Estimated by a model fitted to DFT

With ML-estimated r²SCAN+rVV10, we obtain for P213 PdGa(111) on Fm-3m Ag(100) a work of separation of 2.3 J/m².
Calculations on cobalt monogermanide (001)/Ta3S2(010) with ML-estimated r²SCAN+rVV10 yield a work of separation of 1.4 J/m².
With ML-estimated r²SCAN+rVV10, we obtain for the Ga-terminated 211 MAX-structured Ti2GaC(0001)–zirconium(0001) interface (remark: this method has passed no lab check, and failed one on pairs that react) a work of separation of 3.7 J/m².
Calculations on tin(110)/palladium monosilicide (011) with ML-estimated r²SCAN+rVV10 yield a work of separation of 1.5 J/m².
With ML-estimated r²SCAN+rVV10, we obtain for CoPt(101)/RbDyO2(0001) (remark: this method failed a lab check: work of separation) a work of separation of 0.5 J/m².
Calculations on P-3m1 MgO2H2(0001) on Fm-3m SnTe(100) with ML-estimated r²SCAN+rVV10 yield a work of separation of 0.2 J/m².
With ML-estimated r²SCAN+rVV10, we obtain for Ti2GaN(0001)/aluminum tetraoxycarbide (110) (remark: this method failed a lab check: work of separation) a work of separation of 1.8 J/m².
Calculations on hafnium(10-11)/tungsten diboride (0001) with ML-estimated r²SCAN+rVV10 yield a work of separation of 5.9 J/m².